ML estimates for known or invented materials (not simulated directly).

At the ML-r2SCAN+rVV10 shifted to the HSE06 gap level, monoclinic Li<sub>6</sub>Ho<sub>2</sub>ScAg<sub>3</sub>P<sub>6</sub> [P2<sub>1</sub>, No. 4] shows a birefringence at long wavelengths of 0.09. According to ML-r2SCAN+rVV10 shifted to the HSE06 gap, triclinic HfTh<sub>2</sub>I<sub>6</sub>F<sub>6</sub> [P-1, No. 2] has a birefringence at long wavelengths of 0.21. At the ML-r2SCAN shifted to the HSE06 gap level, tetragonal YZnSbO [P4/nmm, No. 129] shows a birefringence at long wavelengths of 0.18. According to ML-r2SCAN+rVV10 shifted to the HSE06 gap, orthorhombic ordered K<sub>0.5</sub>Rb<sub>0.5</sub>Li<sub>2</sub>As [Pccn, No. 56] has a birefringence at long wavelengths of 0.08. At the ML-r2SCAN shifted to the HSE06 gap level, hexagonal ScGaO<sub>3</sub> [P6<sub>3</sub>/mmc, No. 194] shows a birefringence at long wavelengths of 0.04. According to ML-r2SCAN+rVV10 shifted to the HSE06 gap, monoclinic Na<sub>2</sub>CaCeTe<sub>4</sub> [P2/m, No. 10] has a birefringence at long wavelengths of 0.3. According to ML-r2SCAN+rVV10 shifted to the HSE06 gap, triclinic Rb<sub>2</sub>CdP<sub>2</sub>S<sub>7</sub> [P-1, No. 2] has a birefringence at long wavelengths of 0.13. At the ML-r2SCAN+rVV10 shifted to the HSE06 gap level, trigonal TlAgCeBr<sub>6</sub> [P-31c, No. 163] shows a birefringence at long wavelengths of 0.06. At the ML-r2SCAN+rVV10 shifted to the HSE06 gap level, K2Na3In4I9 [I4/mmm] shows a birefringence at long wavelengths of 0.07. At the ML-r2SCAN shifted to the HSE06 gap level, trigonal Hf<sub>2</sub>ON<sub>2</sub> [P-3c1, No. 165] shows a birefringence at long wavelengths of 0.17. At the ML-r2SCAN shifted to the HSE06 gap level, monoclinic In<sub>2</sub>O<sub>2</sub>(O<sub>2</sub>) [C2/m, No. 12] shows a birefringence at long wavelengths of 0.15. At the ML-r2SCAN+U shifted to the HSE06 gap level, triclinic Ca<sub>6</sub>Mn<sub>2</sub>PdW<sub>3</sub>O<sub>18</sub> [P-1, No. 2] shows a birefringence at long wavelengths of 0.10. At the ML-r2SCAN shifted to the HSE06 gap level, orthorhombic EuErW<sub>4</sub>O<sub>11</sub> [Fdd2, No. 43] shows a birefringence at long wavelengths of 0.3. At the ML-r2SCAN shifted to the HSE06 gap level, orthorhombic La<sub>2</sub>PbO<sub>2</sub>S<sub>3</sub> [Pnma, No. 62] shows a birefringence at long wavelengths of 0.17. At the ML-r2SCAN+rVV10 shifted to the HSE06 gap level, triclinic P<sub>13</sub>K<sub>14</sub>O<sub>3</sub> [P-1, No. 2] shows a birefringence at long wavelengths of 0.5. At the ML-r2SCAN shifted to the HSE06 gap level, trigonal CdFeIO<sub>6</sub> [P-31c, No. 163] shows a birefringence at long wavelengths of 0.13. According to ML-r2SCAN+rVV10 shifted to the HSE06 gap, FrNi6Se4Br5 [I4/m] has a birefringence at long wavelengths of 0.13. According to ML-r2SCAN+rVV10 shifted to the HSE06 gap, Ba8RhSb3Cl4 [R-3m] has a birefringence at long wavelengths of 0.17. At the ML-r2SCAN shifted to the HSE06 gap level, LaLiMg2Se4 [Cmcm] shows a birefringence at long wavelengths of 0.05. According to ML-r2SCAN+rVV10 shifted to the HSE06 gap, GeS2Zn [P4mm] has a birefringence at long wavelengths of 0.4. According to ML-r2SCAN shifted to the HSE06 gap, orthorhombic Ca<sub>2</sub>SbN<sub>3</sub> [Cmc2<sub>1</sub>, No. 36] has a birefringence at long wavelengths of 0.08. At the ML-r2SCAN+U shifted to the HSE06 gap level, monoclinic MnIn(AsF<sub>4</sub>)F<sub>2</sub> [C2, No. 5] shows a birefringence at long wavelengths of 0.06. According to ML-r2SCAN+rVV10 shifted to the HSE06 gap, monoclinic SrThCl<sub>6</sub> [C2/c, No. 15] has a birefringence at long wavelengths of 0.03. At the ML-r2SCAN shifted to the HSE06 gap level, Ba2Ag2MgO2Se2 [I4/mmm] shows a birefringence at long wavelengths of 0.04. According to ML-r2SCAN+rVV10 shifted to the HSE06 gap, trigonal NaBiMgCl<sub>6</sub> [P-31c, No. 163] has a birefringence at long wavelengths of 0.04. According to ML-r2SCAN shifted to the HSE06 gap, Rb2Li2CeO4 [C2/m] has a birefringence at long wavelengths of 0.11. According to ML-r2SCAN shifted to the HSE06 gap, orthorhombic Sc<sub>2</sub>TiO<sub>5</sub> [Pnma, No. 62] has a birefringence at long wavelengths of 0.06. At the ML-r2SCAN+rVV10 shifted to the HSE06 gap level, monoclinic P<sub>15</sub>H<sub>17</sub>Br<sub>3</sub>O<sub>2</sub> [P2<sub>1</sub>, No. 4] shows a birefringence at long wavelengths of 0.10. At the ML-r2SCAN shifted to the HSE06 gap level, Cu2Ta8O21 [C2/m] shows a birefringence at long wavelengths of 0.09. According to ML-r2SCAN shifted to the HSE06 gap, orthorhombic Be<sub>2</sub>GeO<sub>4</sub> [Pnnm, No. 58] has a birefringence at long wavelengths of 0.03. At the ML-r2SCAN+rVV10 shifted to the HSE06 gap level, triclinic RbAgThSeS<sub>2</sub> [P-1, No. 2] shows a birefringence at long wavelengths of 0.17. At the ML-r2SCAN+rVV10 shifted to the HSE06 gap level, tetragonal NaLiZnPo<sub>2</sub> [I-4m2, No. 119] shows a birefringence at long wavelengths of 0.04.